Surrogate-model predictions

estimated HSE06 predicts that Ta on Al's site next to Ti on Al's site in alpha-Al2O3 (R-3c) has an E_b for (Ta_{Al}-Ti_{Al})^2+ formed from Ta_{Al}^2+ + Ti_{Al}^0 (energy cost of separating the pair) of 0.19 eV.
ML-predicted HSE06 predicts that Ag substituting for Si neighboring C on the Si site in 4H-SiC (P63mc) has an E_b for Fermi energy at the valence band edge (energy cost of separating the pair) of 0.65 eV.
ML-predicted HSE06 predicts that As substituting for O neighboring N substituting for O in α-quartz SiO2 (P3221) has an E_b for (As_{O}-N_{O})^- formed from As_{O}^0 + N_{O}^- (energy cost of separating the pair) of 0.67 eV.
estimated HSE06 predicts that Hf on O's site next to N on O's site in HfO2 (Pca21) (remark: shallow levels aren't counted) has a (5+/3+) charge transition level above the VBM of 2.58 eV.
ML-HSE06 gives Mo on Ga's site next to interstitial Ga in wurtzite GaN (P63mc) an E_b for Fermi energy at mid-gap (energy cost of separating the pair) of 0.55 eV.
estimated HSE06 gives B substituting for Zr neighboring a vacancy on the Hf sublattice in ordered Hf0.5Zr0.5O2 (Pc) (an ordered alloy) (remark: shallow levels aren't counted) an acceptor ionization energy (0/-) of 1.29 eV.
estimated HSE06 predicts that Co at an interstitial site neighboring Mn at an interstitial site in diamond cubic Si has an E_b for (Co_{i}-Mn_{i})^2+ formed from Co_{i}^+ + Mn_{i}^+ (energy cost of separating the pair) of 0.06 eV.
ML-estimated HSE06 gives Mn substituting for Al neighboring a N self-interstitial in wurtzite AlN (P63mc) an E_b for (Mn_{Al}-N_{i})^0 formed from Mn_{Al}^0 + N_{i}^0 (energy cost of separating the pair) of 1.7 eV.
estimated HSE06 predicts that Nb substituting for In neighboring S substituting for O in bixbyite In2O3 has an E_b for Fermi energy at the conduction band edge (energy cost of separating the pair) of -0.07 eV.